* amorphous RaTiO3 on GaN: ML-r²SCAN with hybrid band edges (remark: a learned potential made the glass; this method failed a lab check) conduction-edge offset (RaTiO3 relative to GaN) 1.75 eV
* NbTe3 [Cmcm]: ML-rev-vdW-DF2 E_f -0.37 eV/atom
* TeO3(01-12) [R-3c]/ErAuSn(110) [F-43m]: ML-r²SCAN+rVV10 with HSE06 band edges (remark: 4f levels left out) valence band lineup (TeO3 measured from ErAuSn) -3.16 eV
* melt-quenched amorphous B0.54Y0.23Al0.13Zn0.1O1.45: ML-r²SCAN+rVV10 (remark: a learned potential made the glass) modulus of elasticity 81 GPa
* HfTaTc [No. 129]: ML-PBEsol electrical resistivity at 300 K 15.6 μΩ cm
* Ba2VO4F [No. 2]: ML-r2SCAN E_f -3.31 eV/atom
* Hf4VC3P2 [No. 164]: ML-r2SCAN free-carrier plasma frequency 2.70 eV
* amorphous Nb52Ta48 oxide: ML-r²SCAN+rVV10 (remark: a learned potential made the glass) formation energy -2.92 eV/atom
* CdS(10-10) [P63mc]/BeAl2S4(111) [Fd-3m], lattice match 2: ML-r²SCAN+rVV10 with HSE06 band edges valence band lineup (CdS measured from BeAl2S4) -0.05 eV
* ScB12 contact on AlSb(001): ML-r²SCAN with HSE06 band edges (remark: this method failed a lab check) electron injection barrier 0.84 eV
* monolayer Bi2Se3 on Sb(0001): ML-r²SCAN+rVV10 with HSE06 band edges (remark: this method failed a lab check) electron injection barrier -0.72 eV
* (1 0 2)-oriented TiNbRu4Ga2 surface [No. 123]: ML-PBEsol surface energy γ 2.76 J/m^2
* (10-14)-oriented PrLaN2 surface [No. 166]: an ML model of the study of adsorption in HSE06+D4 (starting from r²SCAN's structures) nitrogen adsorption energy E_ads at the HSE06-D4 level 0.63 eV
* BiCrGeO5 [Pbam], (100) surface, from the bulk band edges: ML-HSE06 ionisation energy 5.99 eV
* Ba3HfTa4O15 [No. 7]: ML-r²SCAN+rVV10 E_f -3.41 eV/atom
* Zn(0001) coating on SrF2(111): ML-r²SCAN+rVV10 (remark: this method failed a lab check) interface separation energy 0.36 J/m^2